Learned estimates of DFT results for known or invented materials (not simulated directly).

Crystal, Symmetry, Functional, Reflectivity (650 nm) [%]
orthorhombic Pd6Sn2In, Pbam, ML-r2SCAN, 60.9
tetragonal Sr2YSiN, P4/mmm, ML-r2SCAN, 36.8
LaPtBi3, P21/m, ML-r²SCAN+rVV10, 56.8
orthorhombic HfLi7Al5, Imm2, ML-r2SCAN, 56.8
orthorhombic YIn3, Pnma, ML-r2SCAN, 70.4
Ti4ZnN2P, P-6m2, ML-r2SCAN, 52.9
cubic Zr4Cu2N, Fd-3m, ML-r2SCAN, 52.7
Sc3Cu2In, P4/mmm, ML-r2SCAN, 47.3
cubic TiAgAuGa, F-43m, ML-r2SCAN, 46.2
tetragonal Ti2AlPt, P4/mmm, ML-r2SCAN, 55.1
monoclinic Y5LaS6, C2/m, ML-r2SCAN, 84.0
trigonal Zr3Nb8C7, P-3m1, ML-r2SCAN, 52.3